Estimated by a model fitted to DFT

We ran ML-estimated HSE06 on substitutional Y on the Hf site directly beside Ni substituting for Hf in monoclinic HfO2 (remark: shallow levels aren't counted) and found that its 0/-1 level, VBM-referenced is 1.02 eV.

We ran ML-estimated HSE06 on Mo in place of one Ga atom paired with W at a Ga site in β-Ga2O3 (remark: shallow levels aren't counted) and found that its +4/+3 level, VBM-referenced is 1.56 eV.